Formula & Functional & Remark & Electron barrier from the first layer into the second [eV] \\
\hline
AlSb–In$_{0.625}$Ga$_{0.375}$As$_{0.5}$Sb$_{0.5}$ heterointerface, pseudomorphic on In$_{0.8125}$Al$_{0.1875}$As(001) & ML-HSE06+SOC & this method failed a lab check & -0.9 \\